Machine-learning estimates, not calculations

Compound; Symmetry; Case; Method; Neutral complex dissociation energy [eV]
HfO2; Pca21; Se substituting for O adjacent to O at an interstitial site; estimated HSE06; 1.28